Learned estimates of DFT results for possibly hypothetical materials:

ML-r2SCANh gives Cu2ZnSiTeN3 (Cm) an optical dielectric constant of 8.
ML-r2SCAN+rVV10 with HSE06 band edges predicts that monoclinic YNbO4 (010) covered by bcc Mo (100) (remark: this method failed a lab check) has an electron barrier height of 0.8 eV.